Estimated by a model fitted to DFT

- cubic Pd(111) covered by orthorhombic PtSi(011): ML-estimated r2SCAN+rVV10 work of separation 3.7 J/m²